| Crystal | Method | Remark | Electron barrier height [eV] |
|---|---|---|---|
| a-DySe0.91N0.39/GaAs insulator-semiconductor interface | ML-r²SCAN with hybrid band edges | a learned potential made the glass; this method failed a lab check; 4f levels left out | 1.00 |